Machine-learning estimates for possibly hypothetical materials.

compound & symmetry & theory & energy of cohesion [eV atom⁻¹] \\
\hline
GaPtMg & P4$_2$/mmc & ML-DFT (r2SCAN) & 4.15 \\